formula  space group  method  remark  estimated electronic band gap [eV]
HgCa2N2  P-3m1  ML-HSE06  -  1.86
tetragonal GeNbO4  I4_1/amd  ML-HSE06  -  1.71
hexagonal Zr3Al3In3Fe2Au4  P-62m  ML-HSE06  -  0.00
monoclinic Fr2UO2F4  Pm  ML-HSE06  -  4.77
orthorhombic Ca3CdTe4  Pbcn  ML-HSE06  -  2.26
rhombohedral La10ZnRuN12  R3  ML-HSE06  -  0.99
tetragonal Ti2Mn6MoSe12  P4_322  ML-HSE06  -  0.24
Ca5MgZn2Rh2  P-3m1  ML-HSE06  -  0.00
triclinic In3Fe3Bi4Ir3S21  P-1  ML-HSE06  -  1.29
monoclinic SnP4O12  C2/c  ML-HSE06  -  5.98
AuCo2Se4  Fd-3m  ML-HSE06  -  0.00
hexagonal K6CdO4  P6_3mc  ML-HSE06  -  2.91
triclinic C16H10O10Zn2  P-1  ML-HSE06  -  4.11
orthorhombic NaAlB14  Imma  ML-HSE06  -  1.91
orthorhombic Tb4As8Pd3Au  Cmce  ML-HSE06  4f levels left out  0.00
orthorhombic Sr5Ge2N6  P2_12_12_1  ML-HSE06  -  2.67